Estimates for ideal, clean interfaces

Crystal	Theory	Remark	Work of separation [J m-2]
Pnma SrHfO3(010) on a Pbam Ca2SnO4(111) substrate	estimated r²SCAN+rVV10	-	1.5
Pm-3m HoHg(100) on F-43m AlAs(110)	estimated r²SCAN+rVV10	this method failed a lab check: work of separation	2.14
Ce(111) coating on molybdite-type MoO3(100)	estimated r²SCAN+rVV10	this method failed a lab check: a work of adhesion's change between two substrates	4.77
Pm-3m ScPd3(110) on a Pm-3m ZrRh3(110) substrate	estimated r²SCAN+rVV10	-	4.89
I4/mmm Sr4P2O(001) on P21/m TiS3(001)	estimated r²SCAN+rVV10	-	0.68
Pm-3m RuAl(100) on an Imm2 Cu2GeTe3(010) substrate	estimated r²SCAN+rVV10	-	2.97
Fd-3m Si(100) on P42/ncm AuBr(001)	estimated r²SCAN+rVV10	-	0.46
Cmcm DyCl3(001) on a R-3m RbHoS2(0001) substrate	estimated r²SCAN+rVV10	-	0.3
Fd-3m Lu2Sn2O7(110) on a Cmc2_1 BaZnF4(010) substrate	estimated r²SCAN+rVV10	-	0.81
Cu3Au(111) coating on TiSi2(111) (C54 type)	estimated r²SCAN+rVV10	this method has passed no lab check, and failed one on pairs that react	2.56
I4/mcm V5Si3(100) on Pnnm PtO2(100)	estimated r²SCAN+rVV10	this method failed a lab check: work of separation	4.97
P4_2/nmc Nb4O5(201) on a R-3m Ba2NF(01-12) substrate	estimated r²SCAN+rVV10	this method failed a lab check: work of separation	0.56
I4/mmm In(101) on P-3m1 Ba5Ta4O15(0001)	estimated r²SCAN+rVV10	this method failed a lab check: work of separation	0.47
P6_3/mmc Ti2AlN(0001) on a Fm-3m BaTe(100) substrate	estimated r²SCAN+rVV10	this method failed a lab check: work of separation	1.39
R-3m Ba2NF(0001) on Fd-3m Si(111)	estimated r²SCAN+rVV10	-	1.64
I4/mmm HfH2(101) on a 4H SiC(11-20) substrate	estimated r²SCAN+rVV10	this method failed a lab check: work of separation	2.49
Fm-3m Pd(110) on a Pm-3m ThTe(110) substrate	estimated r²SCAN+rVV10	-	4.38
Fm-3m MgO(100) on I-42d CdSnAs2(110)	estimated r²SCAN+rVV10	-	0.35
P6_3/mmc Zr(0001) on a Pnnm OsSb2(010) substrate	estimated r²SCAN+rVV10	this method failed a lab check: work of separation	3.22
Sn(100) on Mo2C(111) (ζ-Fe2N structure)	estimated r²SCAN+rVV10	this method has passed no lab check, and failed one on pairs that react	2.55
P-6m2 WN(0001) on I4/m Hf5Te4(110)	estimated r²SCAN+rVV10	-	2.97
P6_3/mmc PtSb(10-10) on a P6/mmm VB2(10-11) substrate	estimated r²SCAN+rVV10	-	1.51
I-42d AgInS2(101) on Fm-3m NaBr(110)	estimated r²SCAN+rVV10	-	0.36
Cmcm CrB(111) on a P4/mbm V3B2(110) substrate	estimated r²SCAN+rVV10	-	5.35
P6_3/mmc Ti2AlC(0001) on a P4/mmm Sr2Nb5O9(001) substrate	estimated r²SCAN+rVV10	-	2.51
I4/mcm V5Si3(100) on a P4/mmm PdHg(101) substrate	estimated r²SCAN+rVV10	-	3.03
Mo(110) coating on C(110) (diamond type)	estimated r²SCAN+rVV10	this method failed its lab check	5.64
Pm-3n V3Sb(111) on a P6_3/mmc GaS(0001) substrate	estimated r²SCAN+rVV10	this method failed a lab check: work of separation	1.08
Fm-3m HfC(100) on a Fm-3m TbN(100) substrate	estimated r²SCAN+rVV10	this method failed a lab check: work of separation	1.38
Pm-3n Mo3Ge(100) on an Im-3m Mo(110) substrate	estimated r²SCAN+rVV10	-	4.81
Ce(111) on B-ended ScB2(11−21) (aluminium diboride structure)	estimated r²SCAN+rVV10	this method has passed no lab check, and failed one on pairs that react	4.02
P6_3/mmc Hf(0001) on a P-42_1m BaSe3(100) substrate	estimated r²SCAN+rVV10	this method failed a lab check: work of separation	3.69